Estimated by a model fitted to DFT

{"formula": "P-421m BaS3(001) with a Cmcm ScSi(001) overlayer", "xc": "estimated r²SCAN+rVV10", "remark": "this method failed a lab check: work of separation", "work of separation per unit area [J/m2]": 2.31}